Machine-learning estimates, not calculations

Calculations on Na at a Hf site next to a F atom at an interstitial site in baddeleyite-type HfO2 with ML-HSE06 (remark: shallow levels aren't counted) yield a location of ε(-2/-4) above the valence band edge of 2.45 eV. With estimated HSE06, we obtain for the F_O-In_Ti pair in rutile TiO2 a pair binding energy at total charge 0 of 0.1 eV. With ML-estimated HSE06, we obtain for sodium substituting for aluminum next to substitutional tin on the aluminum sublattice in α-Al2O3 (remark: shallow levels aren't counted) an energy of the +1/0 transition above the valence band top of 0.87 eV. With ML-HSE06, we obtain for the +2 state of diffusing Ge interstitials in tetragonal ZrO2 a migration barrier of 1.84 eV. With surrogate HSE06, we obtain for the first-neighbour pair formed by substitutional Sc on the Si site and a single F atom replacing Si in 4H-SiC (space group P63mc) a binding energy of the +1 complex of 1.69 eV.